CaSi3B2O10 (space group P21/m) was studied in ML-r2SCAN+rVV10, where its bulk modulus equals 91 GPa.

Within ML-r2SCAN, TiTaMn4Al2 (space group R3m) is found to have a bulk modulus of 102 GPa.

Within ML-r2SCAN, La2CoZn3 (space group P63/mmc) is found to have a bulk modulus of 64 GPa.

Within ML-r2SCAN, Mn5Ga3Pd3Pt18Au6 (space group R3m) is found to have a bulk modulus of 199 GPa.